Neural-network predictions:

Calculations on interstitial Te in Sr2CaTe3 [P-3m1] (in the growth that favours it most) with ML-r2SCAN+rVV10 with HSE06 band edges (remark: further charges may be stable) yield a ΔE_f(q = +2) with the Fermi energy at the VBM of 1.62 eV.

With ML-r2SCAN+U, we obtain for CoTaMoO6 [P42nm] a K/μ of 2.28.

With ML-r²SCAN, we obtain for Ba₄Bi₆O₁₉ [#154] a Debye characteristic temperature from the first moment of the phonon spectrum of 568 K.

Calculations on Sr₂CuF₆ [#139] with ML-r2SCAN shifted to the HSE06 gap yield an Abbe number (ν_d) of 37.4.

With ML-r²SCAN, we obtain for ordered Ba₀.₅Ca₀.₅In₂SiSn [#216] an imaginary part of the interband dielectric function at 0.5 eV of 38.7.

With ML-r²SCAN, we obtain for Nb₃Cr₄Tc₂ [#164] a hyperbolic window width of 0.000 eV.

With ML-r²SCAN, we obtain for Ta₄PdN₃ [#5] an E_coh per atom of 7.32 eV atom⁻¹.

Calculations on Sc₅Ta₄Ni₃Bi₃Sb [#119] with ML-r²SCAN yield a lowest bulk plasmon energy of 16.8 eV.

Calculations on a MoP(0001)/hexagonal MoTe₂(0001) junction, coincidence cell 2 with ML-r2SCAN+rVV10 yield a shortest nearest-neighbor distance across the interface of 2.69 Å.

With ML-r²SCAN, we obtain for BaAu₈Sb₃ [#156] a plasmonic quality factor −ε_1/ε_2 at 633 nm of 0.12.

With ML-r²SCAN, we obtain for Li₈PdO₆ [#148] (at 300 K) an isochoric heat capacity Cv of 3.43 MJ/(m³ K).

Calculations on Ti₂Mn₉As₃Pt₃O₃₀ [#1] with ML-r2SCAN+U yield a separation of the two highest valence bands in the VBM spin channel of 0.121 eV.

With ML-r2SCAN+rVV10, we obtain for CsLiLa2S4 [Cmcm] a gap to the next-higher conduction band of 0.07 eV.

With ML-r2SCAN+rVV10, we obtain for the CuAu(101)/W-terminated tungsten carbide-type WC(0001) interface (remark: this method failed a lab check) a Young contact angle θ_Y of 0 °.

Calculations on Zn₂TeP₄Pt₆ [#99] with ML-r²SCAN yield a D(E_F) with spin-orbit interaction of 0.297 per eV per atom.

Calculations on K₂SeO₂ [#36] with ML-r2SCAN+rVV10 yield an electron DOS mass m_de of 1.76 m₀.

With ML-r²SCAN, we obtain for SrPr₃Mg₃Zn₁₀Ir [#1] an imaginary part of the interband dielectric function at 5 eV of 5.63.

Calculations on Ni₃AuS₄ [#166] with ML-r²SCAN yield a maximum local magnetic moment of 0.89 Bohr magnetons.

With ML-r²SCAN, we obtain for La₄PtGa₁₂ [#229] a reflectance at the dip of 63.2 %.

With ML-r²SCAN, we obtain for Cr₇Sn [#6] a lowest bulk plasmon energy of 16.6 eV.

Calculations on BiCd₂AlO₆ [#146] with ML-r²SCAN yield an infrared intensity I_IR of the strongest IR-active phonon of 2029 km/mol.

Calculations on C₂₄H₁₆F₄P₂O₄ [#2] with ML-HSE06 yield an estimated E_g (with SOC) of 4.41 eV.

With ML-r²SCAN, we obtain for Pt₃Si₄Zn [#71] a bare intraband plasma frequency ħω_p of 4.21 eV.

Calculations on BaCa₃Sb₂O [#107] with ML-r2SCAN+rVV10 yield a ν of 0.227.

Calculations on Hf₇Si [#12] with ML-r²SCAN yield a density of states at the Fermi energy of 0.76 per eV per atom.

Calculations on K₂Rb₂SiO₄ [#2] with ML-r²SCAN yield a bulk modulus (K) of 37 GPa.

Calculations on HfNi₂Zn [#225] with ML-r²SCAN yield a 400–700 nm absorption cross section per volume of a sphere in water in the small-particle limit of 17.8 μm²/μm³.

With ML-r2SCAN+rVV10, we obtain for YAlCr₄BiSe [#6] an imaginary part of the interband dielectric function at 1.25 eV of 19.3.

With ML-r²SCAN, we obtain for Rb₂TiF₅ [#123] an average volume per atom of 19.3 Å³/atom.

Calculations on the V_N defect in calcium silicon nitride (CaSiN₂) [#33] with ML-r2SCAN with HSE06 band edges (remark: further charges may be stable) yield a (+/0) donor level below the conduction band of 1.63 eV.

With ML-r²SCAN, we obtain for PdAu2Mg2 [I4/mmm] a v_F,rms of 10.7 ×10⁵ m/s.

With ML-r2SCAN+rVV10 with HSE06 band edges, we obtain for the Zn_Mg defect in ordered MgSnAs₁.₅P₀.₅ [#5] (in the growth that favours it most) (remark: further charges may be stable) a ΔE_f(q = 0) with the Fermi energy at the VBM of 0.08 eV.